All values below are estimates from a machine-learned model of what the named method would give, not calculations or measurements. Some random noise has been added.

Turning to the Sn (100)/HfGeO4 (001) boundary decorated with 4.3 atoms of F per square nanometre (remark: this method failed a lab check: a work of adhesion's change between two substrates), the ML-r²SCAN+rVV10 work of separation amounts to 1.09 J m-2.
In the case of the VIr3 (relaxed from COD 1538096)/Ge (001) interface with interstitial W (remark: an idealized interface), the interfacial segregation energy (energy at the preferred interface site, taking the semiconductor interior as zero) from ML-r2SCAN is -3.0 eV.
This section concerns the Ag_i defect at the buried interface of TiPt8-covered Si (110) (remark: an idealized interface), whose dopant segregation energy (positive if the dopant prefers the semiconductor interior to every interface site) in ML-r2SCAN is -1.9 eV.
For reference, the ML-r²SCAN+rVV10 relaxed work of separation for TiN (001) on YTaO4 (010) with 2.5 atoms/nm² of N between them (remark: this method failed a lab check: a work of adhesion's change between two substrates) is 0.9 J m-2.
Property: work of separation (relaxed, with the impurity staying on whichever surface gives the lower energy); system: CaZrO3 (001) covered first with F at an areal density of 2.2 nm^-2 and then with TiAl (101) (remark: not checked against measurements); ML-r2SCAN value: 1.4 J m-2.
The ML-r²SCAN+rVV10 number for the relaxed work of separation (cost per unit area of detaching the film, with the impurity on the more favourable face) of an overlayer of CuZn (110) on N-terminated tungsten carbide-structured TaN (0001) with H at a coverage of 1/4 ML at the buried interface (remark: this method has passed no lab check, and failed one on pairs that react) is 1.6 J m-2.
In the ML-r2SCAN description of the Pd (001)/CaO (001) interface after the addition of 7.0e14 B atoms per square centimetre (remark: not checked against measurements), the separation energy per unit area (after relaxation, impurity kept on the side that minimizes the energy) is 1.61 J m-2.
For interstitial Ni at the Er3Si5/Si (110) interface (remark: an idealized interface), ML-r2SCAN gives the segregation energy as -2.57 eV.
If you need the complex binding energy for neutral pair from neutral constituents (> 0 is attractive) for the (As_Si + Cr_Si) complex in Si-I, ML-HSE06 gives 1.5 eV.
Turning to the B_i defect at the plane of contact between RhGe and Si (001) (remark: an idealized interface), the ML-r2SCAN best-site segregation energy (interface minus semiconductor interior) amounts to -3.21 eV.
